## Ca3GeMo2Br16Cl [P-4m2, No. 115]
ML-r2SCAN+U+rVV10 shifted to the HSE06 gap results
absorption threshold for vertical transitions at α = 1 μm⁻¹: 1.4 eV